formula	symmetry	case	functional	remark	result
AgVGe<sub>2</sub>	P4/mmm, No. 123	-	ML-r2SCAN meta-GGA	-	reflectance (550 nm) 55.5 %
LaScGe2	Pmc21	-	ML-r2SCAN meta-GGA	-	reflectance (650 nm) 44.1 %
CeCaK<sub>2</sub>Se<sub>4</sub>	P2/m, No. 10	substitutional Y on the Ce site, at the allowed chemical potentials that minimize its formation energy	ML-r2SCAN with HSE06 band edges	further charges may be stable	formation energy with Fermi level at valence band top (charge +2) 0.73 eV
CoK<sub>6</sub>Se<sub>4</sub>	P6<sub>3</sub>mc, No. 186	-	ML-r2SCAN meta-GGA	-	hole mass (along c) 8.6 m_e